# Neural-network predictions for real and hypothetical materials

formula & functional & remark & electron barrier [eV] \\
\hline
lanthanum tristannide (110) contact to InGaSb2(100) [zincblende (110)] & ML-r2SCAN+rVV10 with HSE06 band edges & this method failed a lab check & 0.0 \\
CuAu3(100) contact to rhombohedral alumina(01-12) & ML-r2SCAN+rVV10 with HSE06 band edges & this method failed a lab check & 4.2 \\
TbZn(110) contact to lithium telluride (111) & ML-r2SCAN+rVV10 with HSE06 band edges & this method failed a lab check; 4f levels left out & 0.7 \\
Fm-3m Au(111) on Pnma NdBO3(011) & ML-r2SCAN+rVV10 with HSE06 band edges & this method failed a lab check; 4f levels left out & 4.6 \\
sodium(110) contact to dicopper tin trisulfide (010) & ML-r2SCAN+rVV10 with HSE06 band edges & this method failed a lab check & -0.3 \\
P42/mnm CoGa3(111) on F-43m BN(111)B & ML-r2SCAN+rVV10 with HSE06 band edges & this method failed a lab check & 4.1 \\
rhodium monotelluride (10-10) contact to molybdenum trioxide (100) & ML-r2SCAN+rVV10 with HSE06 band edges & this method failed a lab check & 0.3 \\
Ti2AlN(0001) contact to cesium hydride (100) & ML-r2SCAN+rVV10 with HSE06 band edges & this method failed a lab check & 0.8 \\